Estimates for ideal, clean interfaces

[ML-r2SCAN+rVV10] RuO2(100) (P4_2/mnm)/Yb(111) (Fm-3m): work of separation = 4.13 J/m²
[ML-r2SCAN+rVV10] Zr2InN(0001) (P6_3/mmc)/TbAs(100) (Fm-3m): work of separation = 2.63 J/m²
[ML-r2SCAN+rVV10] Fm-3m Ni(111) on I41/amd Mo2N(100): work of separation = 3.79 J/m²
[ML-r2SCAN+rVV10] P63/mmc La(0001) on P63/mmc Pt2Si3(0001): work of separation = 3.4 J/m²
[ML-r2SCAN+rVV10] RuAl(110) on LaGaO3(100) (orthorhombic perovskite structure) (remark: this method failed a lab check: a work of adhesion's change between two substrates): work of separation = 2.26 J/m²
[ML-r2SCAN+rVV10] Ba2ZnN2(001) (I4/mmm)/KAuO2(010) (Pmmm): work of separation = 0.51 J/m²
[ML-r2SCAN+rVV10] Cmcm BaPd(010) on Fm-3m PmPo(100): work of separation = 1.12 J/m²
[ML-r2SCAN+rVV10] Cd(0001) (P6_3/mmc)/BaMoO4(112) (I4_1/a) (remark: this method failed a lab check: work of separation): work of separation = 0.43 J/m²
[ML-r2SCAN+rVV10] CdBr2(0001) (P6_3mc)/HgF2(111) (Fm-3m): work of separation = 0.37 J/m²
[ML-r2SCAN+rVV10] LiPd(0001) (P-6m2)/Ta2Se(001) (P4/nmm): work of separation = 1.38 J/m²
[ML-r2SCAN+rVV10] CaO(100) (Fm-3m)/BiO2(11-1) (C2/c): work of separation = 0.89 J/m²
[ML-r2SCAN+rVV10] Mo5Ge3(101) (I4/mcm)/MgTiO3(01-12) (R-3) (remark: this method failed a lab check: work of separation): work of separation = 1.74 J/m²
[ML-r2SCAN+rVV10] YCuS2(100) (Pnma)/Bi2O2S(011) (Pnnm): work of separation = 1.02 J/m²
[ML-r2SCAN+rVV10] I4/mmm Y2BiO2(001) on Fm-3m Co(111): work of separation = 2.73 J/m²
[ML-r2SCAN+rVV10] Pd7Se2(001) (P2_1/c)/IrSi(011) (Pnma): work of separation = 2.81 J/m²
[ML-r2SCAN+rVV10] TbZn(110) (Pm-3m)/LiTl(100) (Pm-3m): work of separation = 1.62 J/m²
[ML-r2SCAN+rVV10] Rh(111) on a Ta-terminated aluminium diboride-type TaB2(0001) substrate (remark: this method has passed no lab check, and failed one on pairs that react): work of separation = 6.21 J/m²
[ML-r2SCAN+rVV10] P6222 TaGe2(0001) on R-3m SrSn2As2(0001): work of separation = 1.18 J/m²
[ML-r2SCAN+rVV10] CoAl(100) (Pm-3m)/Ag2SO4(111) (Fddd) (remark: this method failed a lab check: work of separation): work of separation = 2 J/m²
[ML-r2SCAN+rVV10] TiAl(101) on a CrB-type NbB(010) substrate (remark: this method has passed no lab check, and failed one on pairs that react): work of separation = 4 J/m²
[ML-r2SCAN+rVV10] P63/mcm Hf5Si3(10-10) on Fm-3m Pt(110): work of separation = 6.19 J/m²
[ML-r2SCAN+rVV10] ZrSi(001) (Cmcm)/VB(001) (Cmcm): work of separation = 3.65 J/m²
[ML-r2SCAN+rVV10] Pnma Co2Si(001) on Pmmn Ag3Sn(001): work of separation = 2.36 J/m²
[ML-r2SCAN+rVV10] PdGe(101) (Pnma)/CuSe2(101) (Pnnm): work of separation = 1.25 J/m²
[ML-r2SCAN+rVV10] Co2Al9(101) (P2_1/c)/4H SiC(0001)A (remark: this method failed a lab check: work of separation): work of separation = 4.56 J/m²
[ML-r2SCAN+rVV10] Ru(0001) (P6_3/mmc)/KNdS2(0001) (R-3m) (remark: this method failed a lab check: work of separation): work of separation = 0.51 J/m²
[ML-r2SCAN+rVV10] Cmcm ZrSi2(001) on Pm-3m YZn(110): work of separation = 2.79 J/m²
[ML-r2SCAN+rVV10] NbAs(001) (I4_1md)/CaZn2P2(0001) (P-3m1) (remark: this method failed a lab check: work of separation): work of separation = 2.96 J/m²
[ML-r2SCAN+rVV10] LaRh(010) (Cmcm)/SrHg(111) (Pm-3m): work of separation = 1.3 J/m²
[ML-r2SCAN+rVV10] Cu(111) on Mo-ended SrMoO3(001) (cubic perovskite structure) (remark: this method has passed no lab check, and failed one on pairs that react): work of separation = 1.66 J/m²
[ML-r2SCAN+rVV10] I4/mmm TiAl3(112) on P63/mmc WB2(0001): work of separation = 4.52 J/m²
[ML-r2SCAN+rVV10] P4/mmm CoPt(001) on Pbcn FeAl3Si2(001): work of separation = 4.82 J/m²